At the ML-r2SCAN with HSE06's shift level, Ge24.9Ga10.2O65 glass (remark: a learned potential made the glass; this method failed a lab check) shows a predicted Tauc gap of 4.11 eV. At the ML-r2SCAN with HSE06's shift level, amorphous Si63La22Mo11Zr4 oxide (remark: a learned potential made the glass; this method failed a lab check) shows a predicted Tauc gap of 4.57 eV. At the ML-r2SCAN with HSE06's shift level, barium-selenium glass (21 at.% Ba and 79 at.% Se) (remark: a learned potential made the glass; this method failed a lab check) shows a predicted Tauc gap of 1.72 eV. At the ML-r2SCAN with HSE06's shift level, amorphous As18Ag21S61 (remark: a learned potential made the glass; this method failed a lab check) shows a predicted Tauc gap of 1.50 eV. According to ML-r2SCAN with HSE06's shift, amorphous Au77Al23 oxide (remark: a learned potential made the glass; this method failed a lab check) has a predicted Tauc gap of 3.22 eV. At the ML-r2SCAN with HSE06's shift level, Ba47.5Ca2.5O50 glass (remark: a learned potential made the glass; this method failed a lab check) shows a predicted Tauc gap of 3.39 eV. According to ML-r2SCAN with HSE06's shift, La27.3Mg9.8B5.5O53.9N3.4 glass (remark: a learned potential made the glass; this method failed a lab check) has a predicted Tauc gap of 4.08 eV. At the ML-r2SCAN with HSE06's shift level, Al34Y6O60 glass (remark: a learned potential made the glass; this method failed a lab check) shows a predicted Tauc gap of 5.81 eV. According to ML-r2SCAN with HSE06's shift, amorphous Hf0.52Bi0.48O1.07N0.46 (remark: a learned potential made the glass; this method failed a lab check) has a predicted Tauc gap of 2.85 eV. According to ML-r2SCAN with HSE06's shift, arsenic-tellurium-selenium glass (62 at.% As, 34 at.% Te and 4 at.% Se) (remark: a learned potential made the glass; this method failed a lab check) has a predicted Tauc gap of 0.70 eV. At the ML-r2SCAN with HSE06's shift level, Nb17.9Si12.4O69.7 glass (remark: a learned potential made the glass; this method failed a lab check) shows a predicted Tauc gap of 4.45 eV. According to ML-r2SCAN with HSE06's shift, P11Ti10.4Si10.1O68.5 glass (remark: a learned potential made the glass; this method failed a lab check) has a predicted Tauc gap of 4.42 eV. At the ML-r2SCAN with HSE06's shift level, La26.3Ta9.1Ba1.1O63.4 glass (remark: a learned potential made the glass; this method failed a lab check) shows a predicted Tauc gap of 5.08 eV. According to ML-r2SCAN with HSE06's shift, amorphous Nb54La38Hf8 oxide (remark: a learned potential made the glass; this method failed a lab check) has a predicted Tauc gap of 4.53 eV. At the ML-r2SCAN with HSE06's shift level, Hf14.8Al10.9Si9.5O64.9 glass (remark: a learned potential made the glass; this method failed a lab check) shows a predicted Tauc gap of 5.90 eV. At the ML-r2SCAN with HSE06's shift level, indium-silicon-tellurium glass (14 at.% In, 21 at.% Si and 65 at.% Te) (remark: a learned potential made the glass; this method failed a lab check) shows a predicted Tauc gap of 1.08 eV. At the ML-r2SCAN with HSE06's shift level, arsenic-selenium-sulfur glass (54 at.% As, 32 at.% Se and 14 at.% S) (remark: a learned potential made the glass; this method failed a lab check) shows a predicted Tauc gap of 1.45 eV. According to ML-r2SCAN with HSE06's shift, amorphous Y74Al26 oxynitride with 33% N (remark: a learned potential made the glass; this method failed a lab check) has a predicted Tauc gap of 3.55 eV. At the ML-r2SCAN with HSE06's shift level, Nb21.3Zr7.1Ta1.2O70.4 glass (remark: a learned potential made the glass; this method failed a lab check) shows a predicted Tauc gap of 4.23 eV. At the ML-r2SCAN with HSE06's shift level, Ti19.9Nb7.7Ge3.2Zr1.3O67.9 glass (remark: a learned potential made the glass; this method failed a lab check) shows a predicted Tauc gap of 4.10 eV. According to ML-r2SCAN with HSE06's shift, Si18.1Sn9.1Pb5.6Nb2.1O65.2 glass (remark: a learned potential made the glass; this method failed a lab check) has a predicted Tauc gap of 4.30 eV. According to ML-r2SCAN with HSE06's shift, Si26.3Ca9.9B3.7Ge1.2O36N23 glass (remark: a learned potential made the glass; this method failed a lab check) has a predicted Tauc gap of 5.14 eV. According to ML-r2SCAN with HSE06's shift, amorphous Si61P25W14 oxide (remark: a learned potential made the glass; this method failed a lab check) has a predicted Tauc gap of 4.64 eV. According to ML-r2SCAN with HSE06's shift, Te19.2Ta11.2Mg1.6O68 glass (remark: a learned potential made the glass; this method failed a lab check) has a predicted Tauc gap of 3.82 eV. At the ML-r2SCAN with HSE06's shift level, Zr20.5La7.9B7.5O64.1 glass (remark: a learned potential made the glass; this method failed a lab check) shows a predicted Tauc gap of 5.28 eV. According to ML-r2SCAN with HSE06's shift, amorphous Ge33Te52Se15 (remark: a learned potential made the glass; this method failed a lab check) has a predicted Tauc gap of 0.63 eV. According to ML-r2SCAN with HSE06's shift, amorphous Nb76Cr24 oxide (remark: a learned potential made the glass; this method failed a lab check) has a predicted Tauc gap of 3.92 eV. At the ML-r2SCAN with HSE06's shift level, arsenic-tellurium-selenium glass (41 at.% As, 52 at.% Te and 7 at.% Se) (remark: a learned potential made the glass; this method failed a lab check) shows a predicted Tauc gap of 0.73 eV. According to ML-r2SCAN with HSE06's shift, Si22.8La6B4.6Hf1.8O64.9 glass (remark: a learned potential made the glass; this method failed a lab check) has a predicted Tauc gap of 6.54 eV. According to ML-r2SCAN with HSE06's shift, amorphous S73Fe17Ba10 oxynitride with 19% N (remark: a learned potential made the glass; this method failed a lab check) has a predicted Tauc gap of 3.86 eV. According to ML-r2SCAN with HSE06's shift, Al13.4Ta13Zr7O66.6 glass (remark: a learned potential made the glass; this method failed a lab check) has a predicted Tauc gap of 4.91 eV. At the ML-r2SCAN with HSE06's shift level, indium-germanium-tellurium-selenium glass (22 at.% In, 50 at.% Ge, 19 at.% Te and 9 at.% Se) (remark: a learned potential made the glass; this method failed a lab check) shows a predicted Tauc gap of 0.29 eV.